Machine-learning estimates, not calculations

formula	space group	system	theory	remark	result
wurtzite AlN	-	substitutional Ca on the Al site neighboring substitutional Sn on the Al site (Ca$_{\mathrm{Al}}$–Sn$_{\mathrm{Al}}$)	ML-HSE	shallow levels aren't counted	transition level above valence band (0/-2) 4.9 eV
β-Si3N4	P63/m	Si on N's site next to Sn on Si's site	ML-predicted HSE	shallow levels aren't counted	transition level above valence band (+1/-1) 2.62 eV
α-GaN	-	substitutional F on the N site neighboring a K interstitial (F$_{\mathrm{N}}$–K$_{\mathrm{i}}$)	ML-HSE	shallow levels aren't counted	transition level above valence band (+3/+1) 1.99 eV
alpha-quartz SiO2	P3221	Al on Si's site next to As on O's site	ML-predicted HSE	-	binding energy (positive if they attract) (Al_Si(-1) + As_O(+1) → Al_Si–As_O(0)) 1.74 eV
zincblende InP	F$\bar{4}$3m	substitutional Hf on the In site neighboring substitutional Sr on the In site (Hf$_{\mathrm{In}}$–Sr$_{\mathrm{In}}$)	ML-predicted HSE	-	binding energy (positive if they attract) (between neutral defects) 1.7 eV
bixbyite Sc$_{2}$O$_{3}$	Ia$\bar{3}$	Pd hopping between interstitial positions, q=+2	surrogate r²SCAN	-	migration barrier 1.85 eV
monoclinic HfO$_{2}$	P2$_{1}$/c	substitutional Nb on the Hf site neighboring a K interstitial (Nb$_{\mathrm{Hf}}$–K$_{\mathrm{i}}$)	ML-estimated HSE	-	binding energy (positive if they attract) (Nb_Hf(0) + K_i(+1) → Nb_Hf–K_i(+1)) 0.19 eV
wurtzite BeO	P6$_{3}$mc	substitutional F on the O site neighboring substitutional Sc on the Be site (F$_{\mathrm{O}}$–Sc$_{\mathrm{Be}}$)	estimated HSE	shallow levels aren't counted	transition level above valence band (0/-2) 7.8 eV